Ge₁₆Sb₁₀Se₇₄ glass was studied in an ML model of a learned potential, where its ρ_mass equals 4.32 g/cm^3.

Within an ML model of a learned potential, amorphous As23Te19Ge13Se45 is found to have a ρ_mass of 4.47 g/cm^3.

Within an ML model of a learned potential, 90.1GeO₂-9.9Ta₂O₅ glass (mol%) is found to have a ρ_mass of 3.91 g/cm^3.

Ge₂₁Sb₁₁Te₆₈ glass was studied in an ML model of a learned potential, where its ρ_mass equals 5.58 g/cm^3.

As₁₄Si₆Se₈₀ glass was studied in an ML model of a learned potential, where its ρ_mass equals 3.96 g/cm^3.

Within an ML model of a learned potential, 66.7SiO₂-27.3Al₂O₃-6Y₂O₃ glass (mol%) is found to have a ρ_mass of 2.70 g/cm^3.

Within an ML model of a learned potential, Ge₀.₇₈Al₀.₂₂O₀.₉₄₅N₀.₆₃ glass is found to have a ρ_mass of 3.77 g/cm^3.

Within an ML model of a learned potential, amorphous Si79Sc13Al8 oxynitride with 30% N is found to have a ρ_mass of 2.70 g/cm^3.

Within an ML model of a learned potential, 22.7Al₂O₃-45.4MgO-25.8SiO₂-6.1TiO₂ glass (mol%) is found to have a ρ_mass of 2.77 g/cm^3.

Within an ML model of a learned potential, amorphous Ge36Si10Se33S21 is found to have a ρ_mass of 3.79 g/cm^3.

Within an ML model of a learned potential, Te₁₈Si₂₇S₅₅ glass is found to have a ρ_mass of 2.35 g/cm^3.

85.9SiO₂-8.7Al₂O₃-5.4SrO glass (mol%) was studied in an ML model of a learned potential, where its ρ_mass equals 2.36 g/cm^3.

amorphous Si70Al30 oxynitride with 40% N was studied in an ML model of a learned potential, where its ρ_mass equals 2.74 g/cm^3.

Within an ML model of a learned potential, Al₀.₄₈Si₀.₂₈Y₀.₂₄O₁.₀₉₃N₀.₃₆₄ glass is found to have a ρ_mass of 3.52 g/cm^3.

Si₀.₇₇Ta₀.₂₃O₁.₃₃₆N₀.₅₁₉ glass was studied in an ML model of a learned potential, where its ρ_mass equals 3.78 g/cm^3.

Within an ML model of a learned potential, 69SiO₂-31TiO₂ glass (mol%) is found to have a ρ_mass of 2.55 g/cm^3.

Al₀.₈₉La₀.₁₁O₁.₁₄₇N₀.₂₃₅ glass was studied in an ML model of a learned potential, where its ρ_mass equals 3.51 g/cm^3.

Within an ML model of a learned potential, Si₀.₆₆Ta₀.₃₄O₁.₃₄₆N₀.₅₅ glass is found to have a ρ_mass of 4.36 g/cm^3.

Within an ML model of a learned potential, 79.5SiO₂-12La₂O₃-8.4Al₂O₃ glass (mol%) is found to have a ρ_mass of 3.14 g/cm^3.

Ge₀.₉₃La₀.₀₇O₁.₆₃₁N₀.₂₂₂ glass was studied in an ML model of a learned potential, where its ρ_mass equals 3.76 g/cm^3.

Within an ML model of a learned potential, amorphous As21Sb14Te55Se10 is found to have a ρ_mass of 5.57 g/cm^3.

Within an ML model of a learned potential, Sb₁₅Si₈Se₆₄S₁₃ glass is found to have a ρ_mass of 4.11 g/cm^3.

amorphous Si75Co13Sc12 oxynitride with 30% N was studied in an ML model of a learned potential, where its ρ_mass equals 2.84 g/cm^3.

Within an ML model of a learned potential, 32.9B₂O₃-54.5MgO-7Al₂O₃-5.6TiO₂ glass (mol%) is found to have a ρ_mass of 2.62 g/cm^3.

Within an ML model of a learned potential, Si₁₄Sb₉Te₇₇ glass is found to have a ρ_mass of 5.23 g/cm^3.

Within an ML model of a learned potential, Sb₂₅Ga₁₃Si₁₅Se₃₀Te₁₇ glass is found to have a ρ_mass of 4.77 g/cm^3.

Ge₁₄Te₆₂Si₂₄ glass was studied in an ML model of a learned potential, where its ρ_mass equals 4.52 g/cm^3.

Within an ML model of a learned potential, 95.3GeO₂-4.7Sc₂O₃ glass (mol%) is found to have a ρ_mass of 3.21 g/cm^3.

61.1SiO₂-19.8Y₂O₃-19.2HfO₂ glass (mol%) was studied in an ML model of a learned potential, where its ρ_mass equals 4.01 g/cm^3.

Within an ML model of a learned potential, 58.7Al₂O₃-20.6SrO-20.6SiO₂ glass (mol%) is found to have a ρ_mass of 3.05 g/cm^3.

Within an ML model of a learned potential, Si₀.₇₂Sc₀.₂₈O₁.₁₉₆N₀.₄₄₂ glass is found to have a ρ_mass of 2.84 g/cm^3.

Ge₂₂Sb₁₄Si₁₇Se₃₂Te₁₅ glass was studied in an ML model of a learned potential, where its ρ_mass equals 4.42 g/cm^3.